Neural-network predictions for possibly hypothetical materials (not simulated directly):

## Y₆Bi₅Te (Pc, monoclinic)
ML-r2SCAN+rVV10 results
reflectance (λ = 633 nm): 41 %

## TaTi2Mn2VMo3 (Pmm2)
ML-DFT-r2SCAN results
reflectance (λ = 633 nm): 60 %

## CaPd₆Au₅ (Cmmm, orthorhombic)
ML-DFT-r2SCAN results
reflectance (λ = 633 nm): 56 %

## TiNb₂V (P4mm, tetragonal)
ML-DFT-r2SCAN results
reflectance (λ = 633 nm): 57 %

## Ba₄Pd₃Pt (Pmm2, orthorhombic)
ML-DFT-r2SCAN results
reflectance (λ = 633 nm): 43 %

## Ti2CoCu (P4/mmm)
ML-DFT-r2SCAN results
reflectance (λ = 633 nm): 44 %

## BaSr2LaMn6Te4O10 (P3m1)
ML-DFT-r2SCAN results
reflectance (λ = 633 nm): 17 %

## Sc₈CAs₃S₄ (P3̄, trigonal)
ML-DFT-r2SCAN results
reflectance (λ = 633 nm): 29 %